Predictions of a model fitted to DFT for known or invented materials (not first-principles results).

We ran ML-r2SCAN+rVV10 on NaTlCl3 (R3) and found that its electron effective mass is 2.33 m_e.